Estimated by a model fitted to DFT

Within ML-predicted r2SCAN+rVV10, Pm-3m TbZn(100) on P6/mmm MgB2(10-10) is found to have a work of separation (WoS) of 3.7 J/m^2.